Q: What does ML-r2SCAN+rVV10 give for amorphous Al₀.₁₂Te₀.₄₆Se₀.₄₂ (remark: a learned potential made the glass)?
A: The material density is 4.95 g cm⁻³.

Task: estimate the ML-r2SCAN result for SrAuGa2 [Cmcm].
Answer: unscreened plasma frequency 4.56 eV

Task: estimate the ML-r2SCAN result for AlDyO₆W [Pna2₁, No. 33].
Answer: optical dielectric constant 4.43

Q: What does ML-r2SCAN give for the VPb–a-SiO₂ interface (remark: a learned potential made the glass)?
A: The W_sep (unrelaxed) is 0.04 J/m2.

Task: estimate the ML-r2SCAN+rVV10 with HSE06 band edges result for RuAl(110) on CuAlO2(01−12) (delafossite structure).
Answer: electron injection barrier 1.85 eV

Q: What does ML-r2SCAN+rVV10 give for C₂₄H₂₀AlCl₄P [I4̄, No. 82] (remark: without LO-TO splitting)?
A: The highest Γ-point phonon frequency is 3299 1/cm.

Task: estimate the ML-r2SCAN result for Sc4ZnNi5Bi6Pd9 [P4].
Answer: enthalpy of formation -0.47 eV per atom

Task: estimate the ML-r2SCAN+rVV10 result for the Sr(111)/rhombohedral perovskite-structured LaAlO₃(112̄0) interface (remark: this method failed a lab check).
Answer: work of separation 1.03 J/m2

Q: What does ML-r2SCAN with HSE06 band edges give for 4H-SiC(0001) contacted by NiSb (remark: this method failed a lab check)?
A: The electron injection barrier is 1.23 eV.

Task: estimate the ML-HSE06 result for AgAu₆Ba₂Zn [C2/m, No. 12].
Answer: estimated energy band gap 0.00 eV

Q: What does ML-r2SCAN give for Bi₃Ca₄ [C2/c, No. 15]?
A: The unscreened plasma frequency is 1.52 eV.

Task: estimate the ML-r2SCAN+rVV10 result for P63/mmc C(0001) on Pnma Ca2SiO4(010) (remark: this method failed a lab check).
Answer: work of separation 0.35 J/m2